Surrogate-model predictions

When F on the Si sublattice next to Se substituting for Si in silicon is calculated with ML-predicted HSE06, the association energy for F_Si(+1) + Se_Si(+1) → F_Si–Se_Si(+2) is 2.11 eV.
We ran ML-estimated HSE06 on interstitial Ge [0] in BN (zinc-blende) and found that its diffusion barrier is 1.77 eV.
We ran surrogate HSE06 on the N_Ga-Ni_i pair in wurtzite GaN and found that its binding energy associated with N_Ga(+1) + Ni_i(+1) → N_Ga–Ni_i(+2) is 0.96 eV.
We ran ML-predicted HSE06 on Te in place of one P atom next to interstitial Fe in zinc-blende GaP (F-43m) and found that its binding energy (positive if they attract) (Fermi level at the valence band's top) is -0.44 eV.
We ran estimated r2SCAN on interstitially diffusing Fe with charge +3 in SiC (F-43m) (3C) and found that its activation energy for migration is 2.91 eV.
When interstitial manganese beside a tellurium atom occupying a nitrogen site in wurtzite AlN is calculated with surrogate HSE06 (remark: shallow levels aren't counted), the 0/-1 level, VBM-referenced is 5.55 eV.
When a Cd_Hf substitution paired with Cl on the O site in HfSiO4 (I41/amd) is calculated with ML-HSE06 (remark: shallow levels aren't counted), the 0/-1 level, VBM-referenced is 1.1 eV.
We ran ML-HSE06 on the nearest-neighbour pair of one Ge atom in place of a host Si atom and substitutional Y on the Si site in low quartz (SiO2) and found that its binding energy (positive if they attract) (Ge_Si(0) + Y_Si(+1) → Ge_Si–Y_Si(+1)) is 0.28 eV.
We ran surrogate HSE06 on the nearest-neighbour configuration of one Li atom in place of a host In atom and the W-on-In substitution in crystalline InGaZnO4, with Ga and Zn ordered in rows (remark: shallow levels aren't counted) and found that its (+1/0) level measured from the valence band maximum is 2.75 eV.
When Mn in interstitial configuration, q = +1 in HfO2 (Pca21) (polar orthorhombic) is calculated with ML-predicted HSE06, the migration barrier is 2.44 eV.
We ran ML-r2SCAN on diffusing H interstitials in charge state +1 in In2O3 (Ia-3) (bixbyite) and found that its diffusion barrier is 0.98 eV.
We ran ML-estimated HSE06 on interstitial Al diffusion in SrTiO3 (I4/mcm) (tetragonal, charge +1) and found that its long-range migration barrier is 1.26 eV.
When the first-neighbour pair formed by the Ge vacancy and O occupying one Ge site in zinc-blende SiGe (F-43m) (an ordered alloy) is calculated with ML-HSE06, the binding energy of the complex formed via O_Ge(0) + v_Ge(-1) → O_Ge–v_Ge(-1) is 1.7 eV.
When the V_O defect and an interstitial C atom on neighbouring sites in wurtzite BeO (P63mc) is calculated with estimated HSE06, the pair binding energy (v_O(0) + C_i(-2) → v_O–C_i(-2)) is 2.22 eV.
When Cr_N with a neighbouring V_N in TiN (Fm-3m) (rock-salt) is calculated with estimated r2SCAN, the migration energy is 3.69 eV.
When diffusing C interstitials, q = 0 in ZnSe (F-43m) (zinc-blende) is calculated with ML-estimated r2SCAN, the hopping barrier for long-range diffusion is 0.91 eV.